Surrogate-model predictions

## monoclinic ZrO2, substitutional K on the Zr site immediately neighbouring a single O atom replacing Zr
ML-estimated HSE06 results
neutral complex dissociation energy: 2.5 eV

## α-Al2O3 [R-3c], F_O substitutional defect immediately neighbouring Ca at a site normally held by Al
ML-estimated HSE06 results
binding energy (positive if they attract) (Ca_Al(0) + F_O(+1) → Ca_Al–F_O(+1)): 0.63 eV

## polar orthorhombic HfO2, complex of phosphorus on the hafnium site and a manganese interstitial
ML-predicted HSE06 results
binding energy of the -6 complex: 0.65 eV

## ZB GaAs, B_Ga substitution next to Sc on the Ga site
ML-HSE06 results
binding energy, neutral complex from neutral partners: 0.06 eV

## 3C-SiC, Br on C's site next to N on C's site
ML-predicted HSE06 results
binding energy (positive if they attract) (Br_C(+1) + N_C(+1) → Br_C–N_C(+2)): -0.24 eV

## hexagonal GaN, As_Ga-Cl_N pair
surrogate HSE06 results
binding energy (positive if they attract) (As_Ga(+2) + Cl_N(+2) → As_Ga–Cl_N(+4)): -2.02 eV

## diamond cubic Si, nearest-neighbor pair of a Cu atom at an interstitial site and interstitial Co
ML-predicted HSE06 results
binding energy when E_F lies at the valence band's top: -0.18 eV